Estimates, from a fitted model

Columns: ML-estimated transverse sound velocity [km/s]; ML-estimated thermal expansion coefficient [10⁻⁶/K]
CuHgLaS3: 2.1 12.8